A fitted model's guesses for possibly hypothetical materials (not simulated directly):

ML-r2SCAN meta-GGA gives a PdIn/ZnO (000-1) Schottky junction a specific interfacial energy of 1.12 J/m^2. ML-r2SCAN meta-GGA gives a GeIn/c-BN (001) Schottky junction a specific interfacial energy of 4.59 J/m^2. ML-r2SCAN meta-GGA gives a Mo/6H-SiC (0001) Schottky junction a specific interfacial energy of 1.85 J/m^2. ML-r2SCAN meta-GGA gives a TiSi2/CdZnTe2 (110) Schottky junction a specific interfacial energy of 1.17 J/m^2. ML-r2SCAN meta-GGA gives a CoSn2/Si (001) Schottky junction, with segregated Ca a specific interfacial energy of 0.40 J/m^2. ML-r2SCAN meta-GGA gives a Hf5Si3/Ga2AsSb (001) Schottky junction a specific interfacial energy of 0.42 J/m^2. ML-r2SCAN meta-GGA gives AuCu on 6H-SiC(0001) a specific interfacial energy of 1.57 J/m^2. ML-r2SCAN meta-GGA gives Ni on CdS(0001) a specific interfacial energy of 0.91 J/m^2. ML-r2SCAN meta-GGA gives an IrSi/c-BN (001) Schottky junction a specific interfacial energy of 4.03 J/m^2. ML-r2SCAN meta-GGA gives a Ru2Si/InAlAs2 (001) Schottky junction a specific interfacial energy of 1.11 J/m^2. ML-r2SCAN meta-GGA gives a ScGa2/GaSb (110) Schottky junction a specific interfacial energy of 0.65 J/m^2. ML-r2SCAN meta-GGA gives Cr3Ge on c-BN(001) a specific interfacial energy of 4.40 J/m^2. ML-r2SCAN meta-GGA gives VSi2 on GaP(110) a specific interfacial energy of 1.60 J/m^2. ML-r2SCAN meta-GGA gives Y5Sn3 on α-Ga2O3(0001) a specific interfacial energy of -4.77 J/m^2. ML-r2SCAN meta-GGA predicts that a W2B/In2AsP (001) Schottky junction has a specific interfacial energy of 1.66 J/m^2. ML-r2SCAN meta-GGA gives a Pt/O-terminated diamond (111) Schottky junction a specific interfacial energy of -0.22 J/m^2. ML-r2SCAN meta-GGA predicts that a TiOs/CdTe (001) Schottky junction has a specific interfacial energy of 1.18 J/m^2. ML-r2SCAN meta-GGA predicts that Au2Ga on AlN(0001) has a specific interfacial energy of 1.32 J/m^2. ML-r2SCAN meta-GGA predicts that a GdSi/6H-SiC (000-1) Schottky junction has a specific interfacial energy of 1.97 J/m^2. ML-r2SCAN meta-GGA predicts that a Ru2P/AlGaSb2 (001) Schottky junction has a specific interfacial energy of 0.66 J/m^2. ML-r2SCAN meta-GGA gives an YRh2/SiGe (001) Schottky junction a specific interfacial energy of -0.42 J/m^2. ML-r2SCAN meta-GGA gives a Sc2Pt/Si (110) Schottky junction, with segregated O a specific interfacial energy of -1.38 J/m^2. ML-r2SCAN meta-GGA gives a V3Ge/6H-SiC (000-1) Schottky junction a specific interfacial energy of 1.87 J/m^2. ML-r2SCAN meta-GGA predicts that ScIr on InP(110) has a specific interfacial energy of 0.30 J/m^2. ML-r2SCAN meta-GGA gives Zr5Si3 on SiGe(110) a specific interfacial energy of 0.82 J/m^2. ML-r2SCAN meta-GGA predicts that a RuB2/InGaP2 (110) Schottky junction has a specific interfacial energy of 1.27 J/m^2. ML-r2SCAN meta-GGA gives Ti3Ir on GaN(0001) a specific interfacial energy of -1.14 J/m^2. ML-r2SCAN meta-GGA predicts that an Ag/AlN (10-10) Schottky junction has a specific interfacial energy of 2.34 J/m^2. ML-r2SCAN meta-GGA gives VH2 on AlP(001) a specific interfacial energy of 1.09 J/m^2. ML-r2SCAN meta-GGA gives a HfSn/Si (001) Schottky junction, with segregated P a specific interfacial energy of 0.47 J/m^2. ML-r2SCAN meta-GGA gives a ZrZn2/AlAs (001) Schottky junction a specific interfacial energy of 0.40 J/m^2. ML-r2SCAN meta-GGA predicts that a NbB/GaAs (110) Schottky junction has a specific interfacial energy of 1.52 J/m^2.